Machine-learning estimates, not calculations

CuS(0001) on Co₂AlSi₂(112̄0) by ML-r2SCAN+rVV10 -> work of separation (WoS) 1.65 J/m^2
Pb(100) on Pr₂O₂Te(101) by ML-r2SCAN+rVV10 (remark: this method failed a lab check: work of separation) -> work of separation (WoS) 0.58 J/m^2
HoHg(100) on Lu₂O₃(100) by ML-r2SCAN+rVV10 (remark: this method failed a lab check: work of separation) -> work of separation (WoS) 1.98 J/m^2
Zr₉S₂(001) on WP₂(010) by ML-r2SCAN+rVV10 -> work of separation (WoS) 4.06 J/m^2
interface between Zn(0001) and Si-terminated CoSi(111) (FeSi structure) by ML-r2SCAN+rVV10 (remark: this method has passed no lab check, and failed one on pairs that react) -> interfacial cleavage energy 2.41 J/m^2
Bi(011̄2) on Ir(110) by ML-r2SCAN+rVV10 -> work of separation (WoS) 2.89 J/m^2
PaN(100) on Zn(0001) by ML-r2SCAN+rVV10 -> work of separation (WoS) 1.75 J/m^2
interface between Ta(110) and OsO₂(101) (rutile structure) by ML-r2SCAN+rVV10 (remark: this method has passed no lab check, and failed one on pairs that react) -> interfacial cleavage energy 4.96 J/m^2
Pm-3m SrHg(100) on I4/mmm VNi3(101) by ML-r2SCAN+rVV10 -> work of separation (WoS) 2.96 J/m^2
BaSiO₃(001) on B₆O(0001) by ML-r2SCAN+rVV10 -> work of separation (WoS) 1.42 J/m^2
Pnnm InS(101) on Immm Li2PdO2(001) by ML-r2SCAN+rVV10 -> work of separation (WoS) 0.54 J/m^2
interface between Ir(001) and Sr-terminated SrSnO₃(010) (orthorhombic perovskite structure) by ML-r2SCAN+rVV10 (remark: this method failed a lab check: a work of adhesion's change between two substrates) -> interfacial cleavage energy 1.2 J/m^2
Ni(110) on CuAl₂(101) by ML-r2SCAN+rVV10 -> work of separation (WoS) 4.08 J/m^2
P63/mmc Ta2GaC(0001) on R-3m Bi2Te2S(0001) by ML-r2SCAN+rVV10 (remark: this method failed a lab check: work of separation) -> work of separation (WoS) 2.24 J/m^2
YB₁₂(110) on V(110) by ML-r2SCAN+rVV10 -> work of separation (WoS) 5.99 J/m^2
Ti₆Ge₅(010) on TiAl₃(112) by ML-r2SCAN+rVV10 -> work of separation (WoS) 2.77 J/m^2
CaSe(100) on BaSnO₃(110) by ML-r2SCAN+rVV10 -> work of separation (WoS) 0.85 J/m^2
Ir(111) on ScAs(100) by ML-r2SCAN+rVV10 -> work of separation (WoS) 2.84 J/m^2
BiTi₈O₇(010) on TiAl₃(001) by ML-r2SCAN+rVV10 -> work of separation (WoS) 2.2 J/m^2
TiTc(111) on LiGa(111) by ML-r2SCAN+rVV10 -> work of separation (WoS) 3.25 J/m^2
Fd-3m Bi2Ru2O7(100) on P6/mmm SrAg5(11-21) by ML-r2SCAN+rVV10 -> work of separation (WoS) 1.94 J/m^2
Rh(110) on ZnO(101̄0) by ML-r2SCAN+rVV10 (remark: this method failed a lab check: work of separation) -> work of separation (WoS) 1.94 J/m^2
interface between RuAl(110) and Al₂O₃(011̄2) (corundum structure) by ML-r2SCAN+rVV10 (remark: this method failed a lab check: a work of adhesion's change between two substrates) -> interfacial cleavage energy 1.5 J/m^2
BaTiF₆(011̄2) on CaO(100) by ML-r2SCAN+rVV10 -> work of separation (WoS) 0.43 J/m^2
Mo₂C(010) on Pt₂B(0001) by ML-r2SCAN+rVV10 -> work of separation (WoS) 4.07 J/m^2
Pnma CaH2(001) on C2/m Zn2V2O7(110) by ML-r2SCAN+rVV10 -> work of separation (WoS) 1.11 J/m^2
CuAu₃(110) on LaCuOSe(100) by ML-r2SCAN+rVV10 (remark: this method failed a lab check: work of separation) -> work of separation (WoS) 1.29 J/m^2
Ti₃Al(101̄0) on SrMg₂N₂(101̄1) by ML-r2SCAN+rVV10 (remark: this method failed a lab check: work of separation) -> work of separation (WoS) 2.13 J/m^2
LiPd(0001) on Ta₂B(001) by ML-r2SCAN+rVV10 -> work of separation (WoS) 4.26 J/m^2
Ir₂Si(010) on ZrSi(010) by ML-r2SCAN+rVV10 -> work of separation (WoS) 4.92 J/m^2
Au(111) on Nb₃Si₂(100) by ML-r2SCAN+rVV10 -> work of separation (WoS) 3.24 J/m^2
SrSn(010) on PdHg(101) by ML-r2SCAN+rVV10 -> work of separation (WoS) 1.32 J/m^2